Surrogate-model predictions

According to ML-HSE06, C at an O site paired with W substituting for Hf in polar orthorhombic HfO2 has an energy lowering upon pairing, C_O(-2) + W_Hf(-1) → C_O–W_Hf(-3) of 0.28 eV.
At the ML-predicted HSE06 level, B on Zr's site next to Ga on Hf's site in HfZrO4 in Pc (an ordered alloy) shows a pair binding energy (B_Zr(+1) + Ga_Hf(0) → B_Zr–Ga_Hf(+1)) of 1.17 eV.